Learned estimates of DFT results for materials that may not exist:

- hexagonal Na<sub>2</sub>HgGe<sub>9</sub>Te<sub>7</sub>S<sub>5</sub> [P6<sub>3</sub>], Hg<sub>Ge</sub>, in the growth that favours it most: ML-r2SCAN with HSE06 band edges (remark: further charges may be stable) formation energy with the Fermi level at midgap 0.28 eV
- monoclinic Ag<sub>2</sub>PO<sub>3</sub>F (silver fluorophosphate) [C2/c], Sr<sub>Ag</sub>, in the growth that favours it most: ML-r2SCAN with HSE06 band edges (remark: further charges may be stable) formation energy with the Fermi level at midgap 1.33 eV
- Ba3H2Si2O6 [Pmn21], Ba vacancy, in the growth that favours it most: ML-r2SCAN with HSE06 band edges (remark: further charges may be stable) formation energy with the Fermi level at midgap 0.80 eV
- hexagonal MoTe<sub>2</sub> (molybdenum(IV) telluride) [P6<sub>3</sub>/mmc], Nd<sub>Mo</sub>, in the growth that favours it most: ML-r2SCAN+rVV10 with HSE06 band edges (remark: further charges may be stable) formation energy with the Fermi level at midgap 3.37 eV
- cubic NbFeGa [F-43m], Si<sub>Ga</sub>, in the growth that favours it most: ML-r2SCAN with HSE06 band edges (remark: further charges may be stable) formation energy with the Fermi level at midgap 0.23 eV
- tetragonal Sr<sub>2</sub>ZnMoO<sub>6</sub>, W<sub>Mo</sub>, in the growth that favours it most: ML-r2SCAN with HSE06 band edges (remark: further charges may be stable) formation energy with the Fermi level at midgap 0.08 eV
- tetragonal Cd<sub>4</sub>BeS<sub>5</sub> [I-4], Li<sub>Cd</sub>, in the growth that favours it most: ML-r2SCAN with HSE06 band edges (remark: further charges may be stable) formation energy with the Fermi level at midgap 0.21 eV
- trigonal CaBr<sub>2</sub>·6H<sub>2</sub>O [P321], Li<sub>Ca</sub>, in the growth that favours it most: ML-r2SCAN+rVV10 with HSE06 band edges (remark: further charges may be stable) formation energy with the Fermi level at midgap 0.42 eV
- rhombohedral GaAlSbAs [R3m], H<sub>i</sub>: an ML model of the study of a defect (r2SCAN, against HSE06's band edges) (remark: further charges may be stable) mid-gap defect formation energy in the most favourable chemical-potential limit 1.69 eV
- BaMn3S4 [Pma2], O on S's site, in the growth that favours it most: ML-r2SCAN with HSE06 band edges (remark: further charges may be stable) formation energy with the Fermi level at midgap 0.86 eV
- cubic IrSbSe [P2<sub>1</sub>3], W<sub>Se</sub>, in the growth that favours it most: ML-r2SCAN with HSE06 band edges (remark: further charges may be stable) formation energy with the Fermi level at midgap 4.31 eV
- orthorhombic Ca<sub>24</sub>CuMg<sub>7</sub>O<sub>32</sub> [Fmmm], La<sub>Mg</sub>, in the growth that favours it most: ML-r2SCAN with HSE06 band edges (remark: further charges may be stable) formation energy with the Fermi level at midgap 1.09 eV
- CuCrSe2 [R3m], Gd on Cu's site, in the growth that favours it most: ML-r2SCAN+rVV10 with HSE06 band edges (remark: further charges may be stable) formation energy with the Fermi level at midgap 2.49 eV
- hexagonal LiReN<sub>2</sub> [P6<sub>3</sub>/mmc], Li<sub>Re</sub>, in the growth that favours it most: ML-r2SCAN with HSE06 band edges (remark: further charges may be stable) formation energy with the Fermi level at midgap 2.95 eV
- orthorhombic WMoO<sub>6</sub> [Amm2], vanadium substituting for W, in the growth that favours it most: ML-r2SCAN with HSE06 band edges (remark: further charges may be stable) formation energy with the Fermi level at midgap 1.38 eV
- TiCoSb [F-43m], Fe on Co's site: an ML model of the study of a defect (r2SCAN, against HSE06's band edges) (remark: further charges may be stable) mid-gap defect formation energy in the most favourable chemical-potential limit 0.27 eV
- orthorhombic Ag<sub>3</sub>PS<sub>4</sub> (silver tetrathiophosphate) [Pmn2<sub>1</sub>], V<sub>Ag</sub>, in the growth that favours it most: ML-r2SCAN with HSE06 band edges (remark: further charges may be stable) formation energy with the Fermi level at midgap -0.24 eV
- rhombohedral PtS<sub>2</sub> (platinum(IV) sulfide) [R-3m], P<sub>S</sub>, in the growth that favours it most: ML-r2SCAN+rVV10 with HSE06 band edges (remark: further charges may be stable) formation energy with the Fermi level at midgap 1.52 eV
- orthorhombic La<sub>3</sub>SbS<sub>6</sub> [Cmc2<sub>1</sub>], H<sub>i</sub>, in the growth that favours it most: ML-r2SCAN+rVV10 with HSE06 band edges (remark: further charges may be stable) formation energy with the Fermi level at midgap 1.02 eV
- rhombohedral MgZn<sub>4</sub>Te<sub>5</sub> [R3m], O<sub>Te</sub>, in the growth that favours it most: ML-r2SCAN+rVV10 with HSE06 band edges (remark: further charges may be stable) formation energy with the Fermi level at midgap 2.25 eV
- monoclinic MgZnSe<sub>2</sub> [Cm], Ni<sub>Zn</sub>, in the growth that favours it most: ML-r2SCAN+rVV10 with HSE06 band edges (remark: further charges may be stable) formation energy with the Fermi level at midgap 0.65 eV
- orthorhombic Ge<sub>4</sub>Se<sub>9</sub> [Pca2<sub>1</sub>], N<sub>Se</sub>, in the growth that favours it most: ML-r2SCAN+rVV10 with HSE06 band edges (remark: further charges may be stable) formation energy with the Fermi level at midgap 2.73 eV
- C54 RuAl<sub>2</sub>, Ba<sub>Al</sub>, in the growth that favours it most: ML-r2SCAN with HSE06 band edges (remark: further charges may be stable) formation energy with the Fermi level at midgap 5.15 eV
- tetragonal YTaO<sub>4</sub> (yttrium orthotantalate) [I4<sub>1</sub>/a], Y<sub>Ta</sub>, in the growth that favours it most: ML-r2SCAN with HSE06 band edges (remark: further charges may be stable) formation energy with the Fermi level at midgap -0.32 eV